# Output of a DFT surrogate for real and hypothetical materials (not first-principles results)

lead (001)/platinum silicide (111) (MnP structure) interface; ML-r2SCAN+rVV10 (remark: this method failed a lab check); reversible work per unit area to separate the interface into two free surfaces: 1.40 J/m²
Cs4La3BiS8 (R-3m); ML-HSE06; optical dielectric constant: 4.85
CdZn4O5 (I-4m2), Tm on Cd's site; ML-r2SCAN with HSE06 band edges (remark: further charges may be stable; 4f levels left out); donor level (+/0) above Ev: 1.85 eV
a-Al51As24Se13Te12; ML-r2SCAN+rVV10 (remark: a learned potential made the glass); material density: 4.14 g cm⁻³
CsRbGeF6 (P312); ML-r2SCAN; valence-band hole effective mass: 31.2 m_e
AcBi3Te2H4Se2 (Pnma); ML-r2SCAN; average linear thermal expansion coefficient at room temperature: 18.4 ×10⁻⁶ K⁻¹
K2Ta3Cl9 (C2/m); ML-r2SCAN+rVV10; valence-band hole effective mass: 5.4 m_e
Nb24Zn4Pt3Rh (P2/c), (010) facet; ML-r2SCAN; surface energy γ: 2.39 J/m²